crystal; symmetry; method; imaginary dielectric function ε2 (interband only) at 3 eV
InGaSiB₂C; No. 63; ML-DFT (r2SCAN); 15.2
YRu₂; No. 109; ML-DFT (r2SCAN); 18.5
Hf₆ZnMg; No. 123; ML-DFT (r2SCAN); 12.7
Rh₇Au₅; No. 12; ML-DFT (r2SCAN); 12.0
Zr₂Mo₃C₅; No. 63; ML-DFT (r2SCAN); 16.1
Y₆GaP₂Se₃; No. 12; ML-DFT (r2SCAN); 6.34
TbCo₂P₂; No. 139; ML-DFT (r2SCAN); 11.3
Zr₆Al₅Ge₅Mo₃; No. 227; ML-DFT (r2SCAN); 17.5